Machine-learning estimates for real and hypothetical materials (not simulated directly):

When a (100)-oriented surface of Ni2Mg3Si (space group Fd-3m, no. 227) is calculated with ML-DFT-r2SCAN, the work function is 3.8 eV. We ran ML-DFT-PBEsol on a (112)-oriented surface of Pt8PdFe2 (space group I4mm, no. 107) and found that its work function is 5.2 eV. We ran ML-DFT-r2SCAN on a (031)-oriented surface of IrMnSc (space group Imma, no. 74) and found that its work function is 3.7 eV. We ran ML-r²SCAN+rVV10 on the (130) surface of Lu3Pd (space group Pnma) and found that its work function is 3.5 eV.